{"compound": "tetragonal TaPd2Zr", "space_group": "P4/mmm, no. 123", "method": "ML-DFT-r2SCAN", "formation energy [eV per atom]": -0.46}